* film of V3Ga on HfO2: ML-r²SCAN (remark: a learned potential made the glass; this method failed a lab check) WF_eff 3.87 eV
* Zr3Si on amorphous Al2O3 with 4.5 O/nm² between them: ML-r²SCAN (remark: a learned potential made the glass; this method failed a lab check) WF_eff 3.72 eV
* film of largely disordered AlIr on Al2O3: ML-r²SCAN (remark: a learned potential made the glass; this method failed a lab check) WF_eff 4.32 eV
* film of crystalline HfWN2 on HfO2, interfacial oxygen 2 nm⁻²: ML-r²SCAN (remark: a learned potential made the glass; this method failed a lab check) WF_eff 4.05 eV